| Crystal | Theory | Remark | Result |
|---|---|---|---|
| β-Ga2O3/β-AlGaO3, coherently strained to (010)-oriented β-Al1.5In0.25Ga0.25O3 | an ML model of a dielectric-dependent hybrid+SOC | this method failed a lab check | Ev(β-Ga2O3) - Ev(β-AlGaO3) 0.01 eV |
| β-(AlxGa1−x)2O3 (x = 0.125)/β-Al0.75In0.5Ga0.75O3, coherently strained to (010)-oriented β-Al1.25Ga0.75O3 | an ML model of a dielectric-dependent hybrid+SOC | this method failed a lab check | Ev(β-Al0.25Ga1.75O3) - Ev(β-Al0.75In0.5Ga0.75O3) -0.09 eV |
| β-AlGaO3/β-(AlxGa1−x)2O3 (x = 0.375), coherently strained to (010)-oriented β-Al0.25Ga1.75O3 | an ML model of a dielectric-dependent hybrid+SOC | this method failed a lab check | Ev(β-AlGaO3) - Ev(β-Al0.75Ga1.25O3) -0.03 eV |
| β-In0.25Ga1.75O3/β-Al0.75Ga1.25O3 on β-Al0.75Ga1.25O3(010) | an ML model of a dielectric-dependent hybrid+SOC | this method failed a lab check | Ev(β-In0.25Ga1.75O3) - Ev(β-Al0.75Ga1.25O3) -0.02 eV |
| PbHf0.25Ge0.75O3/LaAl0.75Y0.25O3 on CaTiO3(001) | an ML model of a dielectric-dependent hybrid+SOC | this method failed a lab check | Ev(PbHf0.25Ge0.75O3) - Ev(LaAl0.75Y0.25O3) 0.85 eV |
| potassium tantalate/strontium hafnate, coherently strained to (001)-oriented Ba0.5Ca0.5Hf0.75Ge0.25O3 | an ML model of a dielectric-dependent hybrid+SOC | this method failed a lab check | Ev(KTaO3) - Ev(SrHfO3) 0.34 eV |
| potassium tantalate/AgTaxNb1−xO3 (x = 0.5), coherently strained to (001)-oriented K0.5Ag0.5TaO3 | an ML model of a dielectric-dependent hybrid+SOC | this method failed a lab check | Ev(KTaO3) - Ev(AgTa0.5Nb0.5O3) -0.78 eV |
| Ba0.5Ca0.5TiO3/NaSbO3 on YAl0.5Sc0.5O3(001) | an ML model of a dielectric-dependent hybrid+SOC | this method failed a lab check | Ev(Ba0.5Ca0.5TiO3) - Ev(NaSbO3) 1.11 eV |